Machine-learning estimates, not calculations

monoclinic hafnia in P2_1/c, N replacing O complexed with Sn replacing Hf by ML-HSE → pairing energy (positive if bound) for N_O′ + Sn_Hf′′ -> (N_O–Sn_Hf)′′′ -0.6 eV
diamond-cubic germanium, substitutional Ga dopant complexed with the Be interstitial by estimated HSE → pairing energy (positive if bound) for Ga_Ge′ + Be_i^•• -> (Ga_Ge–Be_i)^• 0.87 eV